Estimated by a model fitted to DFT

- GaN, S-for-N substitution next to an As-for-Ga substitution: ML-estimated HSE06 binding energy (positive if they attract) (As_Ga(+2) + S_N(+1) → As_Ga–S_N(+3)) -1.3 eV
- 4H-SiC, Si monovacancy next to antisite Si on the C sublattice: ML-predicted HSE06 binding energy (positive if they attract) (between neutral defects) 2.62 eV
- InP, Hf-for-In substitution next to a Hf-for-In substitution: ML-predicted HSE06 binding energy (positive if they attract) (Hf_In(+1) + Hf_In(+1) → Hf_In–Hf_In(+2)) -0.29 eV
- rutile SnO2 (space group P42/mnm), Cu on Sn's site next to Ga on Sn's site: surrogate HSE06 binding energy (positive if they attract) (Cu_Sn(0) + Ga_Sn(0) → Cu_Sn–Ga_Sn(0)) 0.99 eV
- 2H-MoS2 (space group P63/mmc), Hf on Mo's site next to Ti on Mo's site: ML-estimated HSE06 binding energy (positive if they attract) (Hf_Mo(-2) + Ti_Mo(-1) → Hf_Mo–Ti_Mo(-3)) -0.69 eV
- corundum (Al<sub>2</sub>O<sub>3</sub>), P-for-Al substitution next to a Ca-for-Al substitution: ML-estimated HSE06 binding energy (positive if they attract) (Ca_Al(-1) + P_Al(-4) → Ca_Al–P_Al(-5)) -0.85 eV
- Ge, interstitial Na atom next to an interstitial Li atom: surrogate HSE06 binding energy (positive if they attract) (Fermi level at the conduction band's bottom) 0.05 eV
- bixbyite In2O3 (space group Ia-3), Cu on In's site next to interstitial Be: ML-predicted HSE06 binding energy (positive if they attract) (Fermi level at mid-gap) 2.12 eV
- Si2N2O (space group Cmc21), B on Si's site next to interstitial Mn: ML-estimated HSE06 binding energy (positive if they attract) (B_Si(0) + Mn_i(+2) → B_Si–Mn_i(+2)) 2.54 eV
- zinc-blende SiGe (space group F-43m), vacancy of Si next to interstitial C, an ordered alloy: surrogate HSE06 binding energy (positive if they attract) (v_Si(0) + C_i(+1) → v_Si–C_i(+1)) 2.42 eV
- beta-Si<sub>3</sub>N<sub>4</sub>, Zn-for-Si substitution next to a S-for-N substitution: estimated HSE06 binding energy (positive if they attract) (Fermi level at mid-gap) 2.1 eV
- c-BN, interstitial F atom next to a Na-for-B substitution: ML-estimated HSE06 binding energy (positive if they attract) (Na_B(-2) + F_i(-1) → Na_B–F_i(-3)) -0.34 eV
- m-HfO<sub>2</sub>, interstitial Li atom next to a F-for-O substitution: ML-predicted HSE06 binding energy (positive if they attract) (Fermi level at mid-gap) -0.19 eV
- AlN, interstitial C atom next to a Fe-for-Al substitution: ML-HSE06 binding energy (positive if they attract) (Fe_Al(-1) + C_i(-1) → Fe_Al–C_i(-2)) 0.7 eV
- MgO, interstitial F atom next to a Li-for-Mg substitution: ML-HSE06 binding energy (positive if they attract) (Li_Mg(-1) + F_i(-1) → Li_Mg–F_i(-2)) -0.2 eV
- β-Ga2O3 (space group C2/m), Nb on Ga's site next to S on O's site: estimated HSE06 binding energy (positive if they attract) (between neutral defects) -0.06 eV